Machine-learning estimates, not calculations

Crystal & Space group & Case & Method & Remark & Result \\
\hline
SrTiO3 & I4/mcm, No. 140 & F interstitial migration, tetragonal, 1- charge state & surrogate r²SCAN & - & migration barrier 1.01 eV \\
α-Al2O3 & R-3c & vacancy of O next to interstitial Ni & ML-predicted HSE06 & shallow levels aren't counted & (2+/+) defect level above the top of the valence band 3.36 eV \\
rutile GeO2 & - & La-Al pair (La_{Ge}–Al_{Ge}) & ML-predicted HSE06 & - & binding energy of the complex (neutral defects, positive means attraction) 1.09 eV \\
2H-MoS2 & P6_3/mmc, No. 194 & Te-Sr pair (Te_{S}–Sr_{Mo}) & ML-estimated HSE06 & shallow levels aren't counted & (-/2-) defect level above the top of the valence band 0.85 eV \\